Surrogate-model predictions for real and hypothetical materials (not first-principles results)

[ML-r2SCAN] Al2Sn (space group C2/m): ωp,min = 8.27 eV
[ML-r2SCAN] La₃Ti₇Ga₄ (space group C2/m): ωp,min = 1.25 eV